Machine-learning estimates, not calculations

[ML-r²SCAN+rVV10] Pr2O3 (0001) (P-3m1) covered by Pd (100) (Fm-3m) (remark: this method failed a lab check: work of separation): interfacial work of separation = 1.73 J m⁻²